Learned estimates of DFT results for known or invented materials (not calculations):

When a Cu3Ni electrode on a-Al2O3 is calculated with ML-r2SCAN (remark: a learned potential made the glass; this method failed a lab check), the effective work function is 4.24 eV.
When Sr9Y3MgZn2 intermetallic (space group P6mm, no. 183) is calculated with ML-r2SCAN, the plasma frequency is 1.23 eV.
We ran ML-HSE06 on the yttrium scandium tungsten oxide YScWO6 (space group P312, no. 149) and found that its estimated band gap is 4.70 eV.
When amorphous (ZnO)0.734(Ga2O3)0.196(In2O3)0.07 is calculated with ML-r2SCAN+rVV10 (remark: a learned potential made the glass), the density is 5.59 g/cm³.